Rough figures, taken from calculations and perturbed at random.

[approximate HSE] The E_mig along [0 1 0] for diffusion of the Sr_Zr-V_Zr complex in monoclinic O₂Zr (P2₁/c, monoclinic, -6 charge state) (remark: The guest and the vacancy have formal charges of one sign, so they may repel, and be kept together only by the definition) is about 3.06 eV.
For migration of the Fe interstitial in cubic AsB (F4̄3m, zinc-blende, neutral, unpaired electrons: 2), we find the approximate r²SCAN 3D migration barrier to be 1.96 eV.
The approximate r²SCAN functional places the E_mig along [0 0 1] for migration of the Sb interstitial in orthorhombic N₂OSi₂ (Cmc2₁, orthorhombic, -1 charge state) at 0.4 eV.
Within approximate r²SCAN, the 3D migration barrier for diffusion of the N_C-V_C complex in cubic C (Fd3̄m, diamond-cubic, -1 charge state, unpaired electrons: 2) (remark: If the spin changes on the way, to 0 unpaired electrons, the barrier in r2SCAN could be as low as 5.76 eV; If the spin changes on the way, to 0 unpaired electrons, the barrier in HSE06 could be as low as 6.05 eV, or lower if opposite spins part) comes to 6.3 eV.
For migration of the Hf interstitial in cubic ordered Si₀.₅Ge₀.₅ (F4̄3m, ordered zinc-blende, neutral, unpaired electrons: 2) (remark: If the spin changes on the way, to 0 unpaired electrons, the barrier in HSE06 could be as low as 1.75 eV), the 3D migration barrier at the approximate r²SCAN level of theory is 1.84 eV.
Our approximate r²SCAN estimate of the 3D migration barrier for migration of the Ca interstitial in cubic BN (F4̄3m, zinc-blende, +2 charge state) (remark: In r2SCAN a form with the displaced host atom further from the guest, or the host further rearranged, lies up to 0.3 eV below the lowest compact form) is 2.4 eV.
We consider migration of the Ga interstitial in cubic BN (F4̄3m, zinc-blende, +1 charge state), for which the approximate HSE 3D migration barrier is 6.1 eV.
Modelling Cl migration by the interstitial mechanism in SrTiO3 (I4/mcm, tetragonal, charge -1) with approximate r²SCAN, one finds that the 3D migration barrier is about 1.63 eV.
The approximate r²SCAN value of the 3D migration barrier for migration of the Ni interstitial in MgO (+2 charge state, unpaired electrons: 2) is 0.9 eV.
For migration of the Ta interstitial in cubic AsB (F4̄3m, zinc-blende, neutral, unpaired electrons: 1), approximate HSE gives the 3D migration barrier as 3.19 eV.
Based on approximate HSE, the 3D migration barrier for Na migration by the interstitial mechanism in SiC (F-43m, 3C, charge +1) is estimated at 2.07 eV.
Next is migration of the Ag interstitial in orthorhombic F₃Y (Pnma, orthorhombic, neutral, unpaired electrons: 1), where approximate HSE puts the E_mig along [0 1 0] at about 0.56 eV.
As for migration of the Mg interstitial in orthorhombic N₂OSi₂ (Cmc2₁, orthorhombic, +2 charge state), the E_mig along [0 0 1] with approximate r²SCAN comes out at 0.25 eV.
Result for migration of the W interstitial in tetragonal O₄SiZr (I4₁/amd, zircon-type, +2 charge state, unpaired electrons: 2) (remark: If the spin changes on the way, to 0 unpaired electrons, the barrier in r2SCAN could be as low as 0.99 eV; If the spin changes on the way, to 0 unpaired electrons, the barrier in HSE06 could be as low as 1.05 eV), approximate r²SCAN level, E_mig along [0 0 1]: 1.43 eV.
Applied to migration of the N interstitial in AsGa (-1 charge state), approximate HSE gives the 3D migration barrier as about 1.4 eV.
Applied to diffusion of the Ag_Ta-V_Ta complex in cubic Ta (Im3̄m, bcc), approximate r²SCAN gives the 3D migration barrier as about 1.35 eV.
